Machine-learning estimates, not calculations

| compound | method | remark | work of separation [J/m²] |
|---|---|---|---|
| Fd-3m LaRh2(110) on Im-3m Mo(110) | ML-predicted r2SCAN+rVV10 | - | 4.19 |
| trigonal Tm2O2S (0001) covered by hexagonal Mg (10-11) | ML-predicted r2SCAN+rVV10 | this method failed a lab check: work of separation | 1.44 |
| cubic NaBr (100) covered by rhombohedral BaTiO3 (11-20) | ML-predicted r2SCAN+rVV10 | - | 0.42 |
| hexagonal YSi2 (11-20) covered by orthorhombic NiGe (011) | ML-predicted r2SCAN+rVV10 | - | 1.71 |
| cubic ScB12 (110) covered by MgCu2-type YNi2 (110) | ML-predicted r2SCAN+rVV10 | - | 4.73 |
| I4/mmm VNi3(001) on Fm-3m NdS(100) | ML-predicted r2SCAN+rVV10 | - | 2.48 |
| C2/m CoGe(110) on Pna21 CdP2(110) | ML-predicted r2SCAN+rVV10 | this method failed a lab check: work of separation | 1.61 |
| ilmenite-type CaSnO3 (0001) covered by orthorhombic PtF4 (100) | ML-predicted r2SCAN+rVV10 | - | 1.38 |
| cubic AlAs (100) covered by orthorhombic PdSe2 (001) | ML-predicted r2SCAN+rVV10 | - | 0.63 |
| orthorhombic Pt2Ge3 (100) covered by cubic MgPd (110) | ML-predicted r2SCAN+rVV10 | - | 2.34 |
| tetragonal BaCu2O2 (100) covered by tetragonal Pd4S (100) | ML-predicted r2SCAN+rVV10 | this method failed a lab check: work of separation | 1.79 |
| cubic ZnS (110) covered by cubic NaCl (110) | ML-predicted r2SCAN+rVV10 | - | 0.74 |